Si0.6Mg0.32La0.08OxNy glass (N/(N+O) = 0.72)
functional: ML-r2SCAN+rVV10
remark: a learned potential made the glass
density: 3.3 g/cm³

Zr5As3B in No. 193, (0001) face
functional: ML-DFT (r2SCAN)
surface energy σ: 1.7 J m-2

Al0.69Si0.26Ta0.05OxNy glass (N/(N+O) = 0.15)
functional: ML-hybrid DFT (HSE06)
remark: a learned potential made the glass
predicted electronic gap counting tail states: 4.5 eV

Sr2(VO3)(OH)3 in No. 189, Li_Sr
functional: ML-DD-RSH-CAM
remark: further charges may be stable
ε(0/−) − Ev: 2.6 eV

PrTiInGa5N6 in No. 11, (001) face
functional: ML-DFT (r2SCAN)
WF: 3.9 eV

Bi in C2/m, dilute Mn solute
functional: ML-r2SCAN+rVV10
heat of solution ΔH_sol from the pure element: 0.7 eV

Pmmn Cu3Al(100) on P-3m1 TiS2(0001)
functional: ML-r2SCAN+rVV10 with HSE06 band edges
remark: this method failed a lab check
n-type Schottky barrier height: 0.2 eV

CdBe2Se3 in No. 9
functional: ML-r2SCAN+rVV10
ΔHf: -0.8 eV/atom

Ga(010)–Mg-terminated aluminium diboride-structured MgB2(0001) interface
functional: ML-r2SCAN+rVV10
remark: this method failed a lab check
work of separation W_sep: 2.0 J m-2

La2SiGe2 in No. 12
functional: ML-DFT (r2SCAN)
ΔHf: -0.8 eV/atom

SrY2O4 in Cmcm
functional: ML-DFT (r2SCAN)
predicted band gap Eg: 3.6 eV

Mn2NiSb6 in No. 12
functional: ML-DFT (r2SCAN)
ΔHf: -0.1 eV/atom

KAgScCl5 in No. 15
functional: ML-r2SCAN+rVV10
electron effective mass m*: 2.0 m_e

Mn3Ga2Fe11Co9 in No. 221
functional: ML-r2SCAN, quasi-harmonic to first order
αV/3 at 300 K (r2SCAN): 10 ppm/K

ZrTa8 in No. 139, (100) face
functional: ML-DFT (r2SCAN)
surface energy σ: 2.4 J m-2

ordered Ga0.5Al0.5N in No. 122, N_i
functional: ML-hybrid DFT (HSE06)
remark: further charges may be stable
ε(0/−) − Ev: 2.9 eV

Ca3AlGa2B15O30 in P21/c
functional: ML-hybrid DFT (HSE06)
predicted band gap Eg: 7.2 eV

A15 W, isolated Co impurity
functional: ML-DFT (r2SCAN)
heat of solution ΔH_sol from the pure element: 0.8 eV

ScI2 in P-3m1
functional: ML-r2SCAN+D4
modulus of rigidity: 11 GPa

ScZr2InB in No. 123
functional: ML-hybrid DFT (HSE06)
predicted band gap Eg: 0.0 eV

monolayer SnS supported on VSe2
functional: ML-r2SCAN+rVV10
unrelaxed work of separation W_sep: 0.4 J m-2

V2W2O11 in No. 119
functional: ML-DFT (PBEsol)
predicted band gap Eg: 0.6 eV

Co2NiGaN in No. 123
functional: ML-r2SCAN, quasi-harmonic to first order
αV/3 at 300 K (r2SCAN): 11 ppm/K

Zn(0001) (P6_3/mmc)/MgSiAs2(101) (I-42d) stack
functional: ML-r2SCAN+rVV10 with HSE06 band edges
remark: this method failed a lab check
n-type Schottky barrier height: 0.9 eV

Cs2HgGeCl6 in No. 225, (111) face
functional: ML-DFT (r2SCAN)
VBM depth below vacuum: 5.4 eV

Zr0.69Bi0.31O1.845 glass
functional: ML-r2SCAN+rVV10
remark: a learned potential made the glass
density: 6.5 g/cm³

In0.125Ga0.875As0.1875Sb0.8125/In0.1875Al0.6875Ga0.125As0.125Sb0.875 heterostructure, coherently strained to (001)-oriented InP
functional: ML-HSE06 + spin-orbit coupling
remark: this method failed a lab check
conduction band offset Ec(In0.1875Al0.6875Ga0.125As0.125Sb0.875) − Ec(In0.125Ga0.875As0.1875Sb0.8125): 0.2 eV

F-terminated diamond(110) covered by Mo2N
functional: ML-r2SCAN with HSE06 band edges
remark: this method failed a lab check
n-type Schottky barrier height: 1.0 eV

Nb2Sn in No. 139, (213) face
functional: ML-DFT (r2SCAN)
surface energy σ: 1.9 J m-2

KZr3SeBr14 in No. 9
functional: ML-hybrid DFT (HSE06)
predicted band gap Eg: 2.1 eV

ScAuIn in P63/mmc, neutral In vacancy, In-rich
functional: ML-DFT (r2SCAN)
E_f: 1.5 eV

TaYAl6 in No. 123
functional: ML-DFT (r2SCAN)
ΔHf: -0.3 eV/atom